Estimates, from a fitted model

# ML-estimated band-gap energy [electron volts]; ML-estimated highest phonon frequency [cm-1]; ML-estimated formation enthalpy per atom [eV/atom]
Sc3Nb0.25P0.75O6 = 4.39, 920, -3.58
K4Cd0.05Be0.95P2 = 1.73, 750, -0.52
BaLa0.6Gd1.4Se4 = 2.04, 210, -2.21
KSeC0.6Si0.4N (P21/c) = 3.95, 2000, -0.60
HfCdN2 = 2.32, 610, -1.01
NdCr2BrO9 = 2.46, 980, -1.91
AgTa0.4Nb0.6O3 (Pbcm) = 2.80, 810, -2.14
KDy2Ag3Te5 = 1.22, 170, -0.97
Eu0.85Ca0.15Cd2P2 = 1.26, 270, -0.75
KSmSnSe4 = 1.88, 240, -1.30
Fe1.96Ga0.04GeO4 = 2.37, 770, -1.72
MgEu0.5Sr0.5SiSe4 = 2.30, 460, -1.39
Pb0.98Sr0.02S = 0.45, 70, -0.54
MgTiSe3 (P63/mmc) = 0.52, 320, -1.29
Li0.1Mg0.9Ga0.3Ge1.7N3 = 3.75, 850, -0.64
Gd(InSe2)3 = 1.06, 230, -1.00